Calculated results with some random noise added

When Ti on Ga's site next to Zr on Ga's site in monoclinic Ga2O3 is calculated with approximate HSE06, the binding energy (positive if they attract) (between neutral defects) is -0.04 eV. When Y at a site normally held by Al in the first coordination shell of Y substituting for Al in α-Al2O3 is calculated with approximate HSE06, the binding energy in the neutral charge state is 0.11 eV. We ran approximate HSE06 on an oxygen vacancy in alpha-quartz GeO2 (remark: at or just beyond a band edge in HSE06) and found that its position of the 0/-1 level above the VBM is 5.55 eV. When As on Si's site next to a vacancy of Si in 4H-SiC in P63mc is calculated with approximate HSE06 (remark: As_Si–v_Si can rearrange into a lower defect; v_Si(-4) may not be converged; v_Si can rearrange into a lower defect), the complex binding energy for total charge -3 is 1.64 eV. When one Cu atom in an interstitial position in the first coordination shell of a single Zr atom replacing Hf in monoclinic HfO2 in P21/c is calculated with approximate HSE06, the +1/-1 level, VBM-referenced is 4.56 eV. When a complex of a Mg_Zr substitution and a Si_Zr substitution in baddeleyite (ZrO2) is calculated with approximate HSE06 (remark: the host may rearrange around Mg_Zr–Si_Zr(+1); a lower state of Mg_Zr–Si_Zr(+1) may be missing; the host may rearrange around Mg_Zr(+2)), the binding energy (Fermi level at the host's own trapped hole's level) is 0.31 eV. When an extra Li atom between lattice sites directly beside Sn on the Si sublattice in diamond cubic Si is calculated with approximate HSE06, the binding energy in the neutral charge state is -0.13 eV. We ran approximate HSE06 on oxygen replacing a fluorine atom beside lanthanum at a calcium site in fluorite CaF2 (remark: the host may rearrange around La_Ca–O_F(-2)) and found that its 0/-2 thermodynamic level (from VBM) is 9.07 eV. When one C atom in place of a host N atom paired with Y substituting for Al at nearest-neighbour distance in wurtzite AlN is calculated with approximate HSE06, the 0/-1 level below the conduction band minimum is 3.13 eV. When diffusion of interstitial vanadium in ordered zinc-blende In₀.₅Ga₀.₅As in #115 (2+ charge state, unpaired electrons: 3) is calculated with approximate r2SCAN, the 2D migration barrier in the (0 0 1) plane is 0.87 eV. We ran approximate HSE06 on a single N vacancy with a single Mg atom replacing Ga as its nearest neighbour in wurtzite GaN in P63mc and found that its equilibrium binding energy at the conduction band's bottom is 1.07 eV. We ran approximate r2SCAN on Mo_int in the +3 charge state in ZnS (zinc-blende, unpaired electrons: 3) and found that its migration barrier (in all three dimensions) is 1.55 eV.